Surrogate-model predictions

Formula	Space group	System	Functional	Migration barrier [eV]
ZrO2	P21/c	Fe migration by the vacancy mechanism, monoclinic, on Zr's site, paired with a vacancy of Zr, charge -5	surrogate HSE06	2.19